1. Al₄GeO₈ (F4̄3m): ML-r2SCAN cohesive energy 6.05 eV/atom
2. SrSi₃ (P4mm): ML-r2SCAN+rVV10 cohesive energy 4.31 eV/atom
3. Hf₆Nb₂PdC₅ (Pmc2₁): ML-r2SCAN cohesive energy 7.50 eV/atom
4. Sn4Cr3Mn (Pmmm): ML-r2SCAN cohesive energy 3.22 eV/atom
5. NaBi (Fd-3m): ML-r2SCAN cohesive energy 2.01 eV/atom
6. IrMgAg (Ima2): ML-r2SCAN cohesive energy 4.02 eV/atom
7. KAgSnS₃ (Pc): ML-r2SCAN+rVV10 cohesive energy 3.52 eV/atom
8. K₃GdMgHfO₆ (C2): ML-r2SCAN cohesive energy 5.45 eV/atom
9. Hf₃Zr₂BiS₅ (Pm): ML-r2SCAN+rVV10 cohesive energy 6.06 eV/atom
10. Li₂BiTaO₆ (R3̄): ML-r2SCAN+rVV10 cohesive energy 5.29 eV/atom
11. LuIrO₃ (Fmmm): ML-r2SCAN cohesive energy 6.22 eV/atom
12. PI (C2/m): ML-r2SCAN+rVV10 cohesive energy 2.49 eV/atom
13. Pb₂SeS (R3̄m): ML-r2SCAN+rVV10 cohesive energy 3.62 eV/atom
14. MgZr₄Ti₂Si₆C (Cmmm): ML-r2SCAN cohesive energy 5.74 eV/atom
15. NbV₇C₄ (P1̄): ML-r2SCAN cohesive energy 6.30 eV/atom
16. K₂CeCu₂S₄ (C2/m): ML-r2SCAN cohesive energy 4.16 eV/atom
17. FePtIn₄ (P4/mmm): ML-r2SCAN cohesive energy 3.52 eV/atom
18. C7H6CuNb2N4O7 (P-1): ML-r2SCAN+rVV10 cohesive energy 5.43 eV/atom
19. Sc2Ru3Ag (R-3m): ML-r2SCAN cohesive energy 5.20 eV/atom
20. Sr₃Th₃Si₄ (Amm2): ML-r2SCAN cohesive energy 4.77 eV/atom
21. LaSb₃O₉ (Cmcm): ML-r2SCAN cohesive energy 4.81 eV/atom
22. Ag2CdSiSe3S (Cm): ML-r2SCAN cohesive energy 3.20 eV/atom
23. SrAl₂ThO₆ (P2₁/m): ML-r2SCAN cohesive energy 6.73 eV/atom
24. Fe2GeO (Pnma): ML-r2SCAN+rVV10 cohesive energy 4.67 eV/atom
25. Th₂Zr₂N₃ (C2/m): ML-r2SCAN cohesive energy 6.93 eV/atom
26. Zr₄H₇C₄SN₃O (P2₁/c): ML-r2SCAN+rVV10 cohesive energy 5.49 eV/atom
27. Cs2Rb3KI6 (C2/m): ML-r2SCAN+rVV10 cohesive energy 2.85 eV/atom
28. Ba2TcO3N (Immm): ML-r2SCAN cohesive energy 5.44 eV/atom
29. Sr4MgO5 (R-3m): ML-r2SCAN+rVV10 cohesive energy 5.38 eV/atom
30. AlMoSe2S2 (Pmc21): ML-r2SCAN+rVV10 cohesive energy 4.34 eV/atom
31. BaAg3 (Pmmn): ML-r2SCAN cohesive energy 2.83 eV/atom
32. LaY3B24 (P4/mmm): ML-r2SCAN cohesive energy 6.38 eV/atom